Estimated by a model fitted to DFT

{"compound": "zincite (zinc monoxide)", "system": "P_Zn-Si_Zn pair", "method": "ML-DFT-HSE06", "pair binding energy (> 0 is attractive) for P_Zn^+ + Si_Zn^2+ ⇌ (P_Zn-Si_Zn)^3+ [eV]": -0.79}
{"compound": "ZrSiO4", "space_group": "I41/amd", "system": "In on Zr's site next to Te on O's site", "method": "ML-predicted DFT-HSE06", "pair binding energy (> 0 is attractive) for neutral pair from neutral constituents [eV]": 2.13}
{"compound": "hexagonal La2O3", "space_group": "P-3m1", "system": "Na on La's site next to P on La's site", "method": "surrogate DFT-HSE06", "pair binding energy (> 0 is attractive) for Na_La^2- + P_La^2- ⇌ (Na_La-P_La)^4- [eV]": -0.12}
{"compound": "m-zirconium(IV) oxide", "system": "Sc_Zr-Co_i pair", "method": "surrogate DFT-HSE06", "pair binding energy (> 0 is attractive) for Sc_Zr^- + Co_i^2+ ⇌ (Sc_Zr-Co_i)^+ [eV]": 0.72}
{"compound": "ferroelectric orthorhombic hafnium(IV) oxide", "system": "S_O-Na_i pair", "method": "surrogate DFT-HSE06", "pair binding energy (> 0 is attractive) for S_O^6+ + Na_i^+ ⇌ (S_O-Na_i)^7+ [eV]": -0.91}
{"compound": "diamond-cubic germanium", "space_group": "Fd-3m", "system": "B_Ge-Zn_Ge pair", "method": "ML-predicted DFT-HSE06", "pair binding energy (> 0 is attractive) for neutral pair from neutral constituents [eV]": -0.6}
{"compound": "α-quartz germanium(IV) oxide", "space_group": "P3_121", "system": "S_O-O_i pair", "method": "estimated DFT-HSE06", "pair binding energy (> 0 is attractive) for S_O^+ + O_i^+ ⇌ (S_O-O_i)^2+ [eV]": 2.73}
{"compound": "bixbyite diindium trioxide", "space_group": "Ia-3", "system": "Co_i-O_i pair", "method": "ML-DFT-HSE06", "pair binding energy (> 0 is attractive) for Co_i^2+ + O_i^+ ⇌ (Co_i-O_i)^3+ [eV]": 0.07}
{"compound": "zinc blende Si0.5Ge0.5", "space_group": "F-43m", "system": "P_Ge-Se_Ge pair, ordered arrangement of the alloy atoms", "method": "estimated DFT-HSE06", "pair binding energy (> 0 is attractive) for P_Ge^+ + Se_Ge^0 ⇌ (P_Ge-Se_Ge)^+ [eV]": 0.31}
{"compound": "B1 magnesium monoxide", "system": "P_Mg-H_i pair", "method": "ML-predicted DFT-HSE06", "pair binding energy (> 0 is attractive) for neutral pair from neutral constituents [eV]": 4.08}
{"compound": "ordered Hf0.5Zr0.5O2", "space_group": "Pc", "system": "F_O-Na_i pair, ordered arrangement of the alloy atoms", "method": "surrogate DFT-HSE06", "pair binding energy (> 0 is attractive) for F_O^- + Na_i^+ ⇌ (F_O-Na_i)^0 [eV]": 0.59}
{"compound": "zinc-blende GaAs", "space_group": "F-43m", "system": "Br on As's site next to O on As's site", "method": "ML-DFT-HSE06", "pair binding energy (> 0 is attractive) for Fermi energy at the valence band edge [eV]": -0.27}